Estimates for ideal, clean interfaces

Pm-3m Fe4N(111) on R-3m TlSbTe2(0001); estimated r2SCAN+rVV10 (remark: this method failed a lab check: work of separation); W_sep: 0.7 J/m²
Pm-3m HfRu (111)/Fm-3m Rh2P (111); estimated r2SCAN+rVV10; W_sep: 4.04 J/m²
P6/mmm YB2(11-20) on Pnma Bi2S3(100); estimated r2SCAN+rVV10 (remark: this method failed a lab check: work of separation); W_sep: 2.26 J/m²
Pm-3n V3Ge (110)/I4/mmm Ca4As2O (001); estimated r2SCAN+rVV10 (remark: this method failed a lab check: work of separation); W_sep: 1.63 J/m²
Fm-3m HfB12 (110)/Im-3m Mo (110); estimated r2SCAN+rVV10; W_sep: 5.64 J/m²
Pm-3m KZnF3(110) on Fm-3m Na2Te(110); estimated r2SCAN+rVV10; W_sep: 0.86 J/m²
Fm-3m BaO (100)/P-3m1 La2O3 (0001); estimated r2SCAN+rVV10; W_sep: 0.68 J/m²
Pm-3m TmAu (111)/Pnma NiSi (001); estimated r2SCAN+rVV10; W_sep: 3.09 J/m²